Approximate values from a learned model (not simulated directly):

orthorhombic Ca2ZrO4 [Pbam], substitutional Cr impurity at the Ca site, under the most favorable growth conditions for the defect
functional: ML-r2SCAN with HSE06 band edges
remark: further charges may be stable
formation energy with Fermi level in mid gap: 0.38 eV

InSb [P63mc], B on In's site
functional: an ML model of the study of a defect (r2SCAN+rVV10, against HSE06's band edges)
remark: further charges may be stable
defect's formation energy in mid-gap, under the growth that favours it: 1.95 eV

rhombohedral CdInPSe [R3m], substitutional As impurity at the Se site, under the most favorable growth conditions for the defect
functional: ML-r2SCAN+rVV10 with HSE06 band edges
remark: further charges may be stable
formation energy with Fermi level in mid gap: 0.74 eV

tetragonal Sr2GaNbO6 [I4/m], substitutional La impurity at the Sr site, under the most favorable growth conditions for the defect
functional: ML-r2SCAN with HSE06 band edges
remark: further charges may be stable
formation energy with Fermi level in mid gap: -0.92 eV

CuZn2InS4 [I-42m], La on In's site
functional: an ML model of the study of a defect (r2SCAN, against HSE06's band edges)
remark: further charges may be stable
defect's formation energy in mid-gap, under the growth that favours it: 1.57 eV

orthorhombic ordered Hg0.25Mg0.75S [Pmn21], substitutional As impurity at the S site
functional: an ML model of the study of a defect (r2SCAN+rVV10, against HSE06's band edges)
remark: further charges may be stable
defect's formation energy in mid-gap, under the growth that favours it: 2.53 eV

Ba2Y2S5 [Pnma], S on Y's site, in the growth that favours it most
functional: ML-r2SCAN+rVV10 with HSE06 band edges
remark: further charges may be stable
formation energy with Fermi level in mid gap: 1.65 eV

orthorhombic BeGeSi2As2 [Cmc21], interstitial H atom
functional: an ML model of the study of a defect (r2SCAN, against HSE06's band edges)
remark: further charges may be stable
defect's formation energy in mid-gap, under the growth that favours it: 1.81 eV